Rough figures, taken from calculations and perturbed at random

approximate HSE06 gives Mg$_{\mathrm{Si}}$-Cl$_{\mathrm{C}}$ in 4H-silicon carbide a binding energy E$_b$ (energy released on pairing) for E$_F$ = E$_v$ + E$_g$/2 of 3.9 eV. approximate HSE06 gives Sn$_{\mathrm{Hf}}$-Sn$_{\mathrm{Hf}}$ in monoclinic hafnia (space group P2$_1$/c) a binding energy E$_b$ (energy released on pairing) for Fermi level at the host's own trapped hole's level of -0.35 eV. approximate HSE06 gives Mn$_{\mathrm{Ga}}$-F$_{\mathrm{N}}$ in wurtzite gallium(III) nitride (space group P6$_3$mc) a binding energy E$_b$ (energy released on pairing) for F$_{\mathrm{N}}^{+2}$ + Mn$_{\mathrm{Ga}}^{0}$ → (F$_{\mathrm{N}}$–Mn$_{\mathrm{Ga}}$)$^{+2}$ of 0.64 eV. approximate HSE06 gives V$_{\mathrm{O}}$-Sn$_{\mathrm{Si}}$ in α-quartz silicon dioxide (space group P3$_2$21) a binding energy E$_b$ (energy released on pairing) for neutral defects of 2.2 eV. approximate HSE06 predicts that Zn$_{\mathrm{Al}}$-C$_{\mathrm{Al}}$ in α-aluminum oxide (space group R-3c) has a transition level ε(+2/+1) measured from the VBM of 0.54 eV. approximate HSE06 gives C on Si's site next to P on Si's site in diamond cubic Si (space group Fd-3m) a binding energy E$_b$ (energy released on pairing) for C$_{\mathrm{Si}}^{0}$ + P$_{\mathrm{Si}}^{+1}$ + 2 e⁻ → (C$_{\mathrm{Si}}$–P$_{\mathrm{Si}}$)$^{-1}$ of 0.48 eV. approximate HSE06 predicts that S$_{\mathrm{N}}$-Hf$_{\mathrm{Al}}$ in w-aluminum nitride has a binding energy E$_b$ (energy released on pairing) for neutral defects of 0.96 eV.